Estimated by a model fitted to DFT

According to ML-predicted r2SCAN+rVV10, MnPt (110) [P4/mmm] grown on Gd$_2$BiO$_2$ (103) [I4/mmm] has a work of separation of 2.05 J/m².

According to ML-predicted r2SCAN+rVV10, Sn (110) [I4$_1$/amd] grown on HfRu (100) [Pm$\bar{3}$m] has a work of separation of 3.54 J/m².

According to ML-predicted r2SCAN+rVV10, P6/mmm BaAg5(0001) on Fm-3m RbI(110) (remark: this method failed a lab check: work of separation) has a work of separation of 0.42 J/m².

At the ML-predicted r2SCAN+rVV10 level, ZrGe$_2$ (021) [Cmcm] grown on SrNbO$_3$ (100) [Pnma] shows a work of separation of 1.97 J/m².

At the ML-predicted r2SCAN+rVV10 level, Na$_2$S (111) [Fm$\bar{3}$m] grown on CuBr (110) [F$\bar{4}$3m] shows a work of separation of 0.26 J/m².

At the ML-predicted r2SCAN+rVV10 level, Bi(0001) on C-ended Ti3AlC(111) (antiperovskite structure) (remark: this method has passed no lab check, and failed one on pairs that react) shows a work of separation of 1.11 J/m².

At the ML-predicted r2SCAN+rVV10 level, TbMg (100) [Pm$\bar{3}$m] grown on CaMoO$_4$ (001) [I4$_1$/a] (remark: this method failed a lab check: work of separation) shows a work of separation of 2.81 J/m².

At the ML-predicted r2SCAN+rVV10 level, Ni$_3$C (01$\bar{1}$2) [R$\bar{3}$c] grown on Au (110) [Fm$\bar{3}$m] shows a work of separation of 3.21 J/m².

At the ML-predicted r2SCAN+rVV10 level, In (001) [I4/mmm] grown on ZrW$_2$ (110) [Fd$\bar{3}$m] shows a work of separation of 3.24 J/m².

At the ML-predicted r2SCAN+rVV10 level, R-3c AlF3(01-12) on I4/mmm Sr4P2O(001) shows a work of separation of 0.7 J/m².

At the ML-predicted r2SCAN+rVV10 level, IrO$_2$ (100) [P4$_2$/mnm] grown on RbDyS$_2$ (10$\bar{1}$4) [R$\bar{3}$m] (remark: this method failed a lab check: work of separation) shows a work of separation of 1.54 J/m².

At the ML-predicted r2SCAN+rVV10 level, Fm-3m CoSi2(111) on Fm-3m Au(100) shows a work of separation of 2.63 J/m².

At the ML-predicted r2SCAN+rVV10 level, CaGeN$_2$ (001) [I$\bar{4}$2d] grown on MoS$_2$ (0001) [P6$_3$/mmc] shows a work of separation of 0.61 J/m².

At the ML-predicted r2SCAN+rVV10 level, InTe (100) [Fm$\bar{3}$m] grown on PbTiO$_3$ (100) [Pm$\bar{3}$m] (remark: this method failed a lab check: work of separation) shows a work of separation of 0.56 J/m².

According to ML-predicted r2SCAN+rVV10, Mo$_2$N (101) [I4$_1$/amd] grown on K$_2$UO$_4$ (001) [I4/mmm] (remark: this method failed a lab check: work of separation) has a work of separation of 1.8 J/m².

At the ML-predicted r2SCAN+rVV10 level, Ti$_4$O$_5$ (001) [I4/m] grown on PtIn$_2$ (110) [Fm$\bar{3}$m] shows a work of separation of 1.6 J/m².